At the ML-r2SCAN meta-GGA level, Co2Ti4N in Fd-3m, #227 (remark: without LO-TO splitting) shows a maximum zone-center phonon frequency (no LO-TO splitting) of 565 cm-1.

At the ML-r2SCAN+rVV10 level, SnSiAs2 in P3m1 shows a predicted electronic band gap of 0.00 eV.

At the ML-r2SCAN+U on a learned potential's paths level, vanadium vacancy (Va_{V}) diffusion in V10Si3O16 in R-3m, #166 (ion charge: 2, path: the easiest) shows a migration energy barrier of 1.74 eV.

According to ML-r2SCAN+rVV10, the (11-1) surface of BAsSe3 in P21/c has an ionization potential (IP) of 5.62 eV.

According to an ML model of the study of adsorption in HSE06+D4 (starting from r2SCAN's structures), the Nb2TaTi (210) surface in Fm-3m, #225 has a ΔE_H* (HSE06+D4) of -1.19 eV.

At the ML-r2SCAN with HSE06 band edges level, AlN (000-1) with a TiPt8 overlayer (remark: this method failed a lab check) shows an electron injection barrier of 2.63 eV.

According to ML-r2SCAN+rVV10, C5H7O2Tl in P-4n2, #118 has an electron effective mass of 1.76 m₀.

At the ML-r2SCAN meta-GGA level, NASICON-type BaZr4P6O24 (remark: without LO-TO splitting) shows a maximum zone-center phonon frequency (no LO-TO splitting) of 1221 cm-1.